# Machine-learning estimates for possibly hypothetical materials (not simulated directly)

When CsMgSb in P4/nmm is calculated with ML-HSE06+D3, the volume is 34.0 Å³/atom. We ran ML-r2SCAN meta-GGA on BaLaMnS<sub>4</sub> in Cmcm and found that its volume is 24.0 Å³/atom. We ran ML-r2SCAN meta-GGA on Tm2W3O12 in Pbcn and found that its volume is 20.3 Å³/atom. We ran ML-HSE06 hybrid DFT on FrYTh<sub>2</sub>O<sub>6</sub> in P-3m1 and found that its volume is 18.5 Å³/atom. When LiMgCa in Fddd is calculated with ML-r2SCAN meta-GGA, the volume is 27.9 Å³/atom. We ran ML-r2SCAN meta-GGA on BaZn(MoO<sub>3</sub>)F<sub>2</sub> in P6<sub>3</sub>/m and found that its volume is 14.0 Å³/atom. When VCr<sub>2</sub>InTe<sub>5</sub> in C2/m is calculated with ML-rev-vdW-DF2, the volume is 26.3 Å³/atom. We ran ML-r2SCAN meta-GGA on SrTl<sub>2</sub>Nb<sub>2</sub>O<sub>7</sub> in Immm and found that its volume is 15.4 Å³/atom.